Hf0.44Al0.36Zr0.2O1.82 glass; ML-r2SCAN+rVV10 (remark: a learned potential made the glass); ΔE_form: -3.55 eV atom⁻¹
a-SiO2/(Ra,Nb)O_x/a-HfO2 (Ra:Nb = 75:25 in the interlayer); ML-r2SCAN (remark: a learned potential made the glass; this method failed a lab check; the HfO2 is largely crystalline); threshold-voltage change (ΔV_TH): -0.990 V
KSc4Zr3N8 in R-3m, neutral vacant nitrogen site, N-rich conditions; ML-r2SCAN; energy of formation: 3.80 eV
fcc Ga, Ta at infinite dilution; ML-r2SCAN; dissolution energy from the elemental solute: 0.09 eV
aluminum gallium hafnium silicon oxynitride glass (Al0.48Ga0.33Hf0.15Si0.04O0.491N0.736); ML-r2SCAN+rVV10 (remark: a learned potential made the glass); ρ: 5.15 g/cm³
Ti0.75Bi0.21W0.04O1.94 glass; ML-r2SCAN+rVV10 (remark: a learned potential made the glass); ΔE_form: -2.91 eV atom⁻¹
C4H7N3O2S in P21/m; ML-r2SCAN+rVV10; CBM effective mass: 4.4 m₀
La5Sb4S in R-3m; ML-r2SCAN; predicted band gap E_g: 0.00 eV
Ge(001)–Ti2N interface; ML-r2SCAN with HSE06 band edges (remark: this method failed a lab check); Φ_Bn: 0.54 eV
SrMg2As2(10-11)/InGaO3(0001) junction; ML-r2SCAN+rVV10 with HSE06 band edges; valence band lineup (SrMg2As2 measured from InGaO3): 3.45 eV
CaGa4O7 in P1; ML-r2SCAN; K_0: 81 GPa
LaGaO2(100) in C2/m; ML-r2SCAN; r2SCAN-calculated adsorption energy E_ads for OH: -0.88 eV